ML-r²SCAN+rVV10 predicts that amorphous Nb95Ta5 oxynitride with 21% N (remark: a learned potential made the glass) has a modulus of elasticity in tension of 97 GPa.
ML-r²SCAN+rVV10 gives amorphous tantalum-silicon (32 at.% Ta and 68 at.% Si, 2.389 g/cm3) (remark: a learned potential made the glass) a modulus of elasticity in tension of 160 GPa.
ML-r²SCAN+rVV10 predicts that amorphous Ge22.1Y13.5O64.4 (remark: a learned potential made the glass) has a modulus of elasticity in tension of 87 GPa.
ML-r²SCAN predicts that amorphous tungsten-cobalt (68 at.% W and 32 at.% Co) (remark: a learned potential made the glass; the modulus is about 15% above a fully relaxed glass's) has a modulus of elasticity in tension of 211 GPa.
ML-r²SCAN+rVV10 predicts that amorphous Si61Mg27B12 oxide (remark: a learned potential made the glass) has a modulus of elasticity in tension of 71 GPa.
ML-r²SCAN+rVV10 gives amorphous Bi21.6Pb11.9Al8.9O57.6 (remark: a learned potential made the glass) a modulus of elasticity in tension of 40.4 GPa.
ML-r²SCAN+rVV10 gives amorphous Si47Na34Al19 oxide (remark: a learned potential made the glass) a modulus of elasticity in tension of 59 GPa.
ML-r²SCAN+rVV10 gives amorphous Co49Al26La25 oxide (remark: a learned potential made the glass) a modulus of elasticity in tension of 93 GPa.
ML-r²SCAN+rVV10 gives amorphous IGO (Ga:In = 90:10) (remark: a learned potential made the glass) a modulus of elasticity in tension of 118 GPa.
ML-r²SCAN+rVV10 predicts that amorphous boron-carbon-nitrogen (43 at.% B, 52 at.% C and 5 at.% N, 2.161 g/cm3) (remark: a learned potential made the glass) has a modulus of elasticity in tension of 241 GPa.
ML-r²SCAN predicts that amorphous molybdenum-barium-zirconium (43 at.% Mo, 29 at.% Ba and 28 at.% Zr) (remark: a learned potential made the glass; the modulus is about 15% above a fully relaxed glass's) has a modulus of elasticity in tension of 32.4 GPa.
ML-r²SCAN+rVV10 gives amorphous lead-germanium-silicon-selenium (78 at.% Pb, 11 at.% Ge, 6 at.% Si and 5 at.% Se) (remark: a learned potential made the glass) a modulus of elasticity in tension of 28.6 GPa.
ML-r²SCAN+rVV10 predicts that amorphous Lu52W48 oxide (remark: a learned potential made the glass) has a modulus of elasticity in tension of 64 GPa.
ML-r²SCAN+rVV10 gives amorphous Al36Na16.2O19.1N28.7 (remark: a learned potential made the glass) a modulus of elasticity in tension of 137 GPa.
ML-r²SCAN+rVV10 gives amorphous Nb71Ba29 oxide (remark: a learned potential made the glass) a modulus of elasticity in tension of 54 GPa.
ML-r²SCAN predicts that amorphous B59Co17P24 (remark: a learned potential made the glass; the modulus is about 15% above a fully relaxed glass's) has a modulus of elasticity in tension of 173 GPa.
ML-r²SCAN predicts that amorphous iron-cobalt-germanium-boron (75 at.% Fe, 7 at.% Co, 12 at.% Ge and 6 at.% B) (remark: a learned potential made the glass; the modulus is about 15% above a fully relaxed glass's) has a modulus of elasticity in tension of 139 GPa.
ML-r²SCAN+rVV10 gives amorphous In16.9Ge12.7Ga7.9O62.5 (remark: a learned potential made the glass) a modulus of elasticity in tension of 97 GPa.
ML-r²SCAN predicts that amorphous Fe38Co28Ti10B24 (remark: a learned potential made the glass; the modulus is about 15% above a fully relaxed glass's) has a modulus of elasticity in tension of 182 GPa.
ML-r²SCAN+rVV10 gives amorphous lanthanum-tellurium (73 at.% La and 27 at.% Te) (remark: a learned potential made the glass) a modulus of elasticity in tension of 37.1 GPa.
ML-r²SCAN gives amorphous Fe67B16Hf17 (remark: a learned potential made the glass; the modulus is about 15% above a fully relaxed glass's) a modulus of elasticity in tension of 147 GPa.
ML-r²SCAN predicts that amorphous titanium-phosphorus (59 at.% Ti and 41 at.% P) (remark: a learned potential made the glass; the modulus is about 15% above a fully relaxed glass's) has a modulus of elasticity in tension of 160 GPa.
ML-r²SCAN+rVV10 gives amorphous iron-boron (6 at.% Fe and 94 at.% B, 2.103 g/cm3) (remark: a learned potential made the glass) a modulus of elasticity in tension of 254 GPa.
ML-r²SCAN+rVV10 gives amorphous Ti21.6Ta8.7Bi1.9O67.8 (remark: a learned potential made the glass) a modulus of elasticity in tension of 107 GPa.